Surrogate-model predictions

Cr (110) in contact with Sr-terminated SrSnO3 (010) by surrogate r²SCAN+rVV10 (remark: this method failed a lab check: a work of adhesion's change between two substrates) → ideal work of separation 1.43 J/m^2
P63/mmc Pm(0001) on C2/m NbTe2(20-1) by surrogate r²SCAN+rVV10 → ideal work of separation 2.24 J/m^2
P6/mmm TiB2(10-11) on P21/m TiS3(001) by surrogate r²SCAN+rVV10 (remark: this method failed a lab check: work of separation) → ideal work of separation 1.74 J/m^2
Pm-3m AuZn (111) grown on I-4 Ni3P (110) by surrogate r²SCAN+rVV10 → ideal work of separation 2.44 J/m^2
Pnma TiSi (001) grown on Fm-3m Rb2O (110) by surrogate r²SCAN+rVV10 (remark: this method failed a lab check: work of separation) → ideal work of separation 1.54 J/m^2
I4/m Ta4N5 (001) grown on P4/mbm YB4 (001) by surrogate r²SCAN+rVV10 → ideal work of separation 2.82 J/m^2
R-3c InF3(10-14) on F-43m TaRuSb(110) by surrogate r²SCAN+rVV10 → ideal work of separation 2.18 J/m^2
Im-3m Ta (110) grown on Fd-3m ZnGa2O4 (110) by surrogate r²SCAN+rVV10 (remark: this method failed a lab check: work of separation) → ideal work of separation 3.18 J/m^2